# A fitted model's guesses for possibly hypothetical materials

ML-r²SCAN run on Cr1 Hg2 Mo1 O10 Sr2 [Pmmm] (remark: without LO-TO splitting) finished: maximum zone-center phonon frequency (no LO-TO splitting) = 967 cm^-1
an ML model of a dielectric-dependent hybrid with spin–orbit coupling run on β-(AlxGa1−x)2O3 (x = 0.625)/β-(AlxGa1−x)2O3 (x = 0.375) heterojunction grown on β-AlGaO3(010) (remark: this method failed a lab check) finished: conduction band discontinuity ΔEc (positive if higher in β-Al0.75Ga1.25O3) = -0.55 eV
ML-r²SCAN run on CeY5TaN8 [Immm], (011) surface, from the bulk band edges finished: VBM depth below vacuum = 3.45 eV
ML-HSE06 with spin–orbit coupling run on In0.1875Ga0.8125As0.6875Sb0.3125/Hg0.1875Cd0.5Mg0.3125Se heterojunction grown on InP(001) (remark: this method failed a lab check) finished: conduction band discontinuity ΔEc (positive if higher in Hg0.1875Cd0.5Mg0.3125Se) = -0.18 eV
ML-r²SCAN run on B1 Rh1 Sr1 [Fddd] finished: formation energy per atom = -0.50 eV/atom
ML-r2SCAN+rVV10, from the Fermi surface run on Zr6AsS4 [P-62m] finished: direction-averaged plasma frequency = 2.65 eV
ML-r2SCAN with HSE06 band edges run on Lu11O15N [P1], Mg on Lu's site (remark: further charges may be stable) finished: E(0/-1) - E_VBM = 1.03 eV
ML-r2SCAN with HSE06 band edges run on GeIrSe [P21], N on Se's site, in the growth that favours it most (remark: further charges may be stable) finished: ΔHf (EF = E_VBM + Eg/2) = 3.41 eV
ML-r2SCAN+rVV10 run on amorphous Si83Nb14La3 oxide (remark: a learned potential made the glass) finished: material density = 2.63 g/cm3
ML-r2SCAN+rVV10 run on ML PtTe2/Ru (11-20) finished: unrelaxed work of separation W_sep = 3.17 J m-2
ML-r2SCAN+rVV10 with HSE06 band edges run on S3 Sb2 [C2/m], substitutional arsenic on the sulfur site, defect formation energy minimized over growth conditions (remark: further charges may be stable) finished: ΔHf (EF = E_VBM + Eg/2) = 0.70 eV
ML-r2SCAN+rVV10 run on bilayer TaSe3 (remark: this method failed a lab check) finished: work of adhesion (Wad) = 0.381 J m-2